Surrogate-model predictions

| Formula | Symmetry | Case | Method | Remark | Result |
|---|---|---|---|---|---|
| monoclinic HfO2 | No. 14 | aluminum replacing hafnium complexed with a nitrogen interstitial defect (Al_Hf–N_i) | ML-predicted HSE06 | shallow levels aren't counted | (+2/+1) double donor level above the valence band 1.72 eV |
| 3C-SiC | No. 216 | chlorine replacing carbon complexed with platinum replacing carbon (ClC–PtC) | ML-HSE06 | shallow levels aren't counted | (+1/0) donor level below the conduction band 0.36 eV |